# Properties predicted by machine learning for real and hypothetical materials

Crystal  Space group  System  Theory  Remark  Result
PbZr0.25Ti0.75O3/Sr0.5Pb0.5SnO3 heterojunction, strained to BiSc0.25In0.75O3 (001)  -  -  an ML model of a dielectric-dependent hybrid with spin–orbit coupling  this method failed a lab check  electron barrier from the first layer into the second 0.28 eV
In0.4375Al0.5625As/In0.0625Ga0.9375As on InP(110)  -  -  ML-HSE06 with spin–orbit coupling  this method failed a lab check  electron barrier from the first layer into the second -0.58 eV
beryllium molybdate  Pm-3n, cubic  -  ML-r²SCAN+U and HSE06  -  electronic permittivity 2.34
YAu on AlSb(110)  -  -  ML-r2SCAN meta-GGA  -  interface energy -0.02 J/m²
V2ZnTeO8  P21/c, monoclinic  vanadium-on-Te antisite  ML-r²SCAN with HSE06 band edges  further charges may be stable  transition level above valence band (+1/0) 1.66 eV
amorphous Hf93Al7 oxynitride with 7% N  -  -  ML-r²SCAN with HSE06's shift  a learned potential made the glass; this method failed a lab check  estimated Tauc gap 4.57 eV
I41/amd YPO4(100) on I-42m Zr3GeO8(001)  -  -  ML-r²SCAN+rVV10 with HSE06 band edges  -  valence offset (film less substrate) -0.23 eV
amorphous Ba82Ti18 oxide  -  -  ML-r²SCAN with HSE06's shift  a learned potential made the glass; this method failed a lab check  estimated Tauc gap 3.98 eV
Ru(0001) deposited on Mo-ended MoB2(0001)  -  -  ML-r²SCAN+rVV10  this method failed a lab check  work of separation 5.71 J/m²
ZrIn2SrN4  P-1, triclinic  -  ML-r2SCAN meta-GGA  -  shear modulus 47.9 GPa
TiSi on ZnO(000-1)  -  -  ML-r2SCAN meta-GGA  -  interface energy -1.69 J/m²
a-Mg0.66Ta0.28Ge0.06O1.48  -  -  ML-r²SCAN+rVV10  a learned potential made the glass  formation energy -2.93 eV/atom
Y4CTe2P  P2/m, monoclinic  -  ML-r2SCAN meta-GGA  -  estimated band gap 0.00 eV
Ca2AgTeO6  C2/c  -  ML-r2SCAN meta-GGA  -  hole mass 7.0 m_e
amorphous aluminum lanthanum oxynitride (La/(Al+La) = 0.49, N/(N+O) = 0.34)  -  -  an ML model of a learned potential  -  density 4.89 g/cm³
Th2CoN  Cmcm  -  ML-r2SCAN meta-GGA  -  phonon-limited resistivity at 300 K 39.9 μΩ cm
In5CuTe8  C2, monoclinic  -  ML-r²SCAN+rVV10  -  mean electron effective mass 0.135 m_e
In3ScO3  Cm, monoclinic  -  ML-r2SCAN meta-GGA  -  formation energy -1.96 eV/atom
amorphous Zn65Ga24In11 oxide  -  -  ML-r²SCAN+rVV10  a learned potential made the glass  Young's modulus 95 GPa
MoFeO3  C2/m, monoclinic  -  ML-r²SCAN+U  -  estimated band gap 1.28 eV
CuAu(101) deposited on MgAl2O4(001)  -  -  ML-r²SCAN+rVV10 with HSE06 band edges  -  electron barrier 3.62 eV
a-Si0.57Mg0.32B0.11O1.63  -  -  ML-r²SCAN+rVV10  a learned potential made the glass  density 2.51 g/cm³
In0.5625Ga0.4375P/In0.8125Al0.1875P heterojunction, strained to InP (001)  -  -  ML-HSE06 with spin–orbit coupling  this method failed a lab check  electron barrier from the first layer into the second 0.10 eV
TaRuZnO6  P42nm, tetragonal  -  ML-r²SCAN+U+rVV10  -  shear modulus 83 GPa
rutile CoF2(110) covered by β′-TaRu(101)  -  -  ML-r²SCAN+rVV10  this method failed a lab check  work of separation 1.81 J/m²
AlBiTeO6  P-31c, trigonal  -  ML-r2SCAN meta-GGA  without LO-TO splitting  highest zone-center phonon frequency 738 cm-1
NiAs2 on InAlP2(001)  -  -  ML-r²SCAN with HSE06 band edges  this method failed a lab check  electron barrier 1.26 eV
AmNa2N3  C2/m, monoclinic  -  ML-r2SCAN meta-GGA  -  estimated band gap 0.00 eV
nickel(II) molybdate  C2/m, monoclinic  neutral missing Ni atom, in the nickel-rich limit  ML-r2SCAN meta-GGA  -  formation energy 5.07 eV
cubic GaN(110)/rhombohedral GaF3(01-12)  -  -  ML-r²SCAN+rVV10 with HSE06 band edges  -  valence offset (film less substrate) 3.99 eV
(11-2)-oriented Rh5Ga2Al3O15 surface  C2/m, monoclinic  -  ML-r²SCAN+rVV10  -  ionization energy 5.24 eV
W2TeS3  P3m1  interstitial Te, in the growth that favours it most  ML-r²SCAN+rVV10 with HSE06 band edges  further charges may be stable  formation energy with Fermi level in mid gap 4.31 eV